Estimated by a model fitted to DFT

cubic yttrium(III) oxide, C(O)-H(i) complex | surrogate HSE | binding energy Eb (isolated defects minus complex) for neutral defects 3.69 eV
beta-Si3N4 (P63/m), Mg on Si's site next to Zr on Si's site | estimated HSE | binding energy Eb (isolated defects minus complex) for (Mg(Si)-Zr(Si))⁻² formed from Mg(Si)⁻² + Zr(Si)⁰ 0.06 eV
4H-carborundum, In(C)-Si(C) complex | surrogate HSE | binding energy Eb (isolated defects minus complex) for (In(C)-Si(C))⁺¹ formed from In(C)⁺¹ + Si(C)⁰ 0.75 eV
wurtzite beryllia (P6_3mc), Nb(Be)-P(O) complex | ML-predicted HSE | binding energy Eb (isolated defects minus complex) for Fermi energy at the conduction band edge -0.38 eV
tetragonal strontium titanium oxide (I4/mcm), F(O)-N(i) complex | surrogate HSE | binding energy Eb (isolated defects minus complex) for (F(O)-N(i))⁺² formed from F(O)⁺¹ + N(i)⁺¹ -0.03 eV
monoclinic hafnium dioxide, Al(Hf)-N(i) complex | surrogate HSE | binding energy Eb (isolated defects minus complex) for (Al(Hf)-N(i))⁺¹ formed from Al(Hf)⁻¹ + N(i)⁺² 1.98 eV
wurtzite gallium(III) nitride (P6_3mc), S(N)-v(N) complex | ML-estimated HSE | binding energy Eb (isolated defects minus complex) for (S(N)-v(N))⁺² formed from S(N)⁺¹ + v(N)⁺¹ -0.25 eV
zinc-blende GeSi (F-43m), Au(Ge)-C(Si) complex, alloy with ordered site occupancy | ML-predicted HSE | binding energy Eb (isolated defects minus complex) for (Au(Ge)-C(Si))⁺¹ formed from Au(Ge)⁺¹ + C(Si)⁰ 0.34 eV
beta-gallia (C2/m), Te(O)-Ni(i) complex | surrogate HSE | binding energy Eb (isolated defects minus complex) for (Te(O)-Ni(i))⁺⁶ formed from Te(O)⁺⁴ + Ni(i)⁺² -1.85 eV
cubic diamond (carbon), P(C)-Ni(i) complex | surrogate HSE | binding energy Eb (isolated defects minus complex) for (P(C)-Ni(i))⁰ formed from P(C)⁺¹ + Ni(i)⁻¹ 1.84 eV
α-aluminium oxide, C(Al)-Fe(Al) complex | estimated HSE | binding energy Eb (isolated defects minus complex) for (C(Al)-Fe(Al))⁺¹ formed from C(Al)⁺¹ + Fe(Al)⁰ 0.54 eV
cubic aluminium arsenide, Si(Al)-W(Al) complex | ML-HSE | binding energy Eb (isolated defects minus complex) for (Si(Al)-W(Al))⁺² formed from Si(Al)⁺¹ + W(Al)⁺¹ -0.19 eV